# Approximate values from a learned model for possibly hypothetical materials

When the interface of GaP$_{0.25}$As$_{0.75}$ with AlP, pseudomorphic on GaAs(001) is calculated with ML-HSE06 with spin–orbit coupling (remark: this method failed a lab check), the conduction band offset E$_{c}$(AlP) − E$_{c}$(GaAs$_{0.75}$P$_{0.25}$) is -0.47 eV.

We ran ML-DFT-r2SCAN on the (10$\bar{1}$0) facet of NiMn$_{3}$ in P6$_{3}$/mmc, #194 and found that its r2SCAN E$_{ad}$(OOH) is 2.64 eV.

When the (110) facet of bismuth iron garnet in Ia$\bar{3}$d, #230 (from the bulk band edges) is calculated with ML-DFT-HSE06, the ionization potential (IP) is 6.40 eV.

We ran ML-DFT-r2SCAN on the (001) surface of Ag2MgSiO4 in I-4 and found that its surface energy σ is 1.00 J/m².

We ran ML-DFT-r2SCAN on Cu/Mn site exchange in copper manganese tin selenide in Pmn2$_{1}$, #31 (charge: 0) and found that its formation energy of a close antisite pair is 0.17 eV.

When a film of Ca(001) on rock salt-type MgO(110) is calculated with ML-r²SCAN+rVV10 with HSE06 band edges, the E$_{c}$ − E$_{F}$ at the interface is 2.05 eV.

When Al on Si's site in SiO2 in Cc is calculated with ML-DFT-HSE06 (remark: further charges may be stable), the (0/-) defect level above the top of the valence band is 1.51 eV.

We ran ML-r²SCAN+rVV10 on Sb(ScO3)(TeO3) in P31c and found that its shear modulus of elasticity is 40.9 GPa.